amorphous ZrO₂-doped La₂O₃ (7.7 mol% ZrO₂) / ML-r²SCAN+rVV10 (remark: a learned potential made the glass) / density ρ 6.18 g/cm³
HfC (100)/AlGaAs₂ (100) [zincblende (110)] / ML-r²SCAN+rVV10 with HSE06 band edges (remark: this method failed a lab check) / n-type Schottky barrier 0.93 eV
SnPbO₄ [P-1], (100)-oriented surface / ML-r²SCAN+rVV10 / ionization potential (IP) 7.47 eV
CsSbP2O7 [C2] / ML-r²SCAN / total (electronic + ionic) dielectric constant 12.9
Ge/Si₀.₅Ge₀.₄₀₆₂₅Sn₀.₀₉₃₇₅ heterostructure grown on GaAs(001) / ML-HSE06+SOC (remark: this method failed a lab check) / valence band offset ΔEv (positive if lower in Si₀.₅Ge₀.₄₀₆₂₅Sn₀.₀₉₃₇₅) 0.27 eV
EuGaGe [P63/mmc], (21-30) surface / ML-r²SCAN / work function 3.70 eV
amorphous Si₀.₆₇Bi₀.₃₃O₀.₁₃N₁.₁₄ / ML-r²SCAN (remark: a learned potential made the glass) / zero-frequency dielectric constant 14.2
Cs₄SnP₄Pt₂ [C2/m] / ML-r²SCAN / average electron effective mass 1.10 m_0
PdTe (10-10)/BeSiN₂ (010) / ML-r²SCAN+rVV10 with HSE06 band edges (remark: this method failed a lab check) / n-type Schottky barrier 3.94 eV
Fe₄Hf₄Y [C2/m], (001)-oriented surface / ML-r²SCAN / *HCOO adsorption energy ΔE from r2SCAN -3.88 eV
Ta₃Sc₂C₅ [C2/m], (101)-oriented surface / ML-r²SCAN / work function 3.81 eV
Ag7Au2In2Sn [Imm2], neutral In vacancy, In-rich / ML-r²SCAN / defect formation energy 0.82 eV
CsBr (110)/AlAsO₄ (01-12) interface / ML-r²SCAN+rVV10 with HSE06 band edges / valence band offset ΔEv (positive if lower in AlAsO₄) 2.13 eV
CdTe (001) with a Pd₂Ga overlayer / ML-r²SCAN / specific interface energy γi 0.82 J m⁻²
Co₅Ta₄Sb₅ [I-4], (100)-oriented surface, from the bulk band edges / ML-HSE / ionization potential (IP) 5.03 eV
Ba5Ge4 [Pnma], neutral Ba vacancy, Ba-rich / ML-r²SCAN / defect formation energy 1.88 eV
In₀.₅Ga₀.₅As₀.₂₅P₀.₇₅/Zn₀.₅Cd₀.₅Se₀.₅₆₂₅Te₀.₄₃₇₅ heterostructure grown on GaAs(001) / ML-HSE06+SOC (remark: this method failed a lab check) / conduction band offset ΔEc (positive if lower in In₀.₅Ga₀.₅As₀.₂₅P₀.₇₅) 0.00 eV
MgS0.4375Se0.5Te0.0625/Zn0.8125Cd0.1875Se on Ge(001) / ML-HSE06+SOC (remark: this method failed a lab check) / conduction band offset ΔEc (positive if lower in MgS₀.₄₃₇₅Se₀.₅Te₀.₀₆₂₅) -0.62 eV
C₇H₁₅KO₇Te [P2₁] / ML-r²SCAN+rVV10 / effective hole mass 5.3 m_0
AcB₃O₆ [Ibam] / ML-r²SCAN / average electron effective mass 0.56 m_0
cubic C (111)/SnO₂ (100) interface / ML-r²SCAN+rVV10 with HSE06 band edges / valence band offset ΔEv (positive if lower in SnO₂) 1.65 eV
Cr₂NbB₂ [P6₃/mmc] / ML-GGA-PBEsol / resistivity ρ at 300 K 24.8 micro-ohm cm
Na4O3 [I-43d], (100) surface / ML-r²SCAN+rVV10 / ionization potential (IP) 2.58 eV
neltnerite (Mn₆CaSiO₁₂) / ML-r²SCAN+U and HSE06 / high-frequency dielectric constant 4.78
largely disordered BeMo on top of ZrO₂ / ML-r²SCAN (remark: a learned potential made the glass) / rigid work of separation 3.09 J m⁻²
crystalline Rh3V on amorphous HfO2 / ML-r²SCAN (remark: a learned potential made the glass) / rigid work of separation 2.38 J m⁻²
ZnPdSr₂N [P2₁/m] / ML-r²SCAN / compression modulus 50.6 GPa
Al₀.₁₈₇₅Ga₀.₈₁₂₅N/In₀.₁₂₅Ga₀.₈₇₅N heterostructure grown on AlN(0001) / ML-HSE06+SOC (remark: this method failed a lab check) / conduction band offset ΔEc (positive if lower in Al₀.₁₈₇₅Ga₀.₈₁₂₅N) -0.63 eV
amorphous MgO-B₂O₃-SiO₂ (molar ratio 67.1:17.6:15.3) / ML-r²SCAN (remark: a learned potential made the glass) / zero-frequency dielectric constant 7.45
amorphous SiO₂-La₂O₃-K₂O (molar ratio 83.7:10.5:5.8) / ML-r²SCAN with HSE06's shift (remark: a learned potential made the glass; this method failed a lab check) / estimated band gap energy by the Tauc method 6.50 eV
amorphous Al₆₃Si₂₀Ge₁₅Se₂ / ML-r²SCAN with HSE06's shift (remark: a learned potential made the glass; this method failed a lab check) / estimated band gap energy by the Tauc method 1.59 eV
Ir₃Ag₃Al₂Be₂Mn₂ [Pmmm], (111)-oriented surface / ML-r²SCAN / *CO adsorption energy ΔE from r2SCAN -1.99 eV